Crystal, Method, Remark, Electron barrier from the first layer into the second [eV]
SrSnO3/Na0.5Ag0.5TaO3 on SrTiO3(001), an ML model of a dielectric-dependent hybrid+SOC, this method failed a lab check, -0.12
junction between β-Al0.5In0.5GaO3 and β-(Al0.125Ga0.875)2O3 on β-Al0.5Ga1.5O3(010), an ML model of a dielectric-dependent hybrid+SOC, this method failed a lab check, 0.42
AgTaO3/PbTiO3 on CaZr0.75Ti0.25O3(001), an ML model of a dielectric-dependent hybrid+SOC, this method failed a lab check, -0.31
junction between KNb0.5Sb0.5O3 and K0.5Ag0.5NbO3 on BaSn0.5Ge0.5O3(001), an ML model of a dielectric-dependent hybrid+SOC, this method failed a lab check, -1.09
junction between β-AlIn0.25Ga0.75O3 and β-Ga2O3 on β-Al0.5Ga1.5O3(001), an ML model of a dielectric-dependent hybrid+SOC, this method failed a lab check, -0.52
junction between KTa0.25Nb0.75O3 and CaSnO3 on GdScO3(001), an ML model of a dielectric-dependent hybrid+SOC, this method failed a lab check, 1.14
AgTaO3/AgNbO3 on La0.5Bi0.5ScO3(001), an ML model of a dielectric-dependent hybrid+SOC, this method failed a lab check, -0.74
junction between Sr0.5Pb0.5ZrO3 and KNbO3 on SrTiO3(001), an ML model of a dielectric-dependent hybrid+SOC, this method failed a lab check, -2.13
junction between PbTiO3 and Sr0.5Pb0.5Zr0.25Sn0.75O3 on PbHf0.75Sn0.25O3(001), an ML model of a dielectric-dependent hybrid+SOC, this method failed a lab check, 1.50
β-Al1.25Ga0.75O3/β-Ga2O3 on β-Al1.25Ga0.75O3(010), an ML model of a dielectric-dependent hybrid+SOC, this method failed a lab check, -1.40
junction between SrGeO3 and La0.5Y0.5ScO3 on NaSbO3(001), an ML model of a dielectric-dependent hybrid+SOC, this method failed a lab check, 3.80
junction between β-(In0.125Ga0.875)2O3 and β-AlGaO3 on β-Al1.25Ga0.75O3(001), an ML model of a dielectric-dependent hybrid+SOC, this method failed a lab check, 1.27
β-AlIn0.25Ga0.75O3/β-Al0.5In0.25Ga1.25O3 on β-Ga2O3(010), an ML model of a dielectric-dependent hybrid+SOC, this method failed a lab check, -0.40
junction between β-Al0.75In0.25GaO3 and β-Al1.25In0.25Ga0.5O3 on β-Ga2O3(010), an ML model of a dielectric-dependent hybrid+SOC, this method failed a lab check, 0.23
K0.5Ag0.5TaO3/PbSn0.25Ti0.75O3 on CaHfO3(001), an ML model of a dielectric-dependent hybrid+SOC, this method failed a lab check, -0.30
NaTaO3/KTaO3 on LSAT(001), an ML model of a dielectric-dependent hybrid+SOC, this method failed a lab check, -0.51